Zn35SnTe36 (P3m1) by ML-r²SCAN+rVV10 => elastic modulus 60 GPa